Estimates, from a fitted model

# ML-estimated band gap energy [electron-volts]; ML-estimated mean atomic volume [Å³]; ML-estimated Debye temperature θ_D [K]; ML-estimated thermal conductivity κ [W/(m K)]
Be2O20P6Si2Sr3Ti | 3.6, 13.18, 507, 2.60
Zr1.86CuS1.28Se2.72 | 0.9, 21.9, 245, 1.50
TbAgBaTe3 | 1.4, 31.8, 175, 0.79
Zn3Y3Cs2P3S16 | 3.1, 24.2, 258, 1.05
HoNaSi2O6 | 7.0, 12.51, 509, 3.23
Ba3In6Ni3As2S18 | 1.7, 23.5, 232, 0.87
CdCs2H4O2S2 | 3.7, 19.62, 174, 0.88
Zn0.79S0.85Ga0.21P0.15 | 2.8, 19.91, 345, 4.17